Predictions of a model fitted to DFT for real and hypothetical materials (not first-principles results):

Within ML-r2SCAN with hybrid band edges, an InGaAs2 channel with a Zr0.8Ta0.2O2 dielectric (remark: a learned potential made the glass; this method failed a lab check) is found to have an electron barrier of 2.27 eV.

Nb3Be on amorphous HfSiO4 with 2 O/nm² between them was studied in ML-DFT (r2SCAN) (remark: a learned potential made the glass; this method failed a lab check), where its effective work function equals 4.14 eV.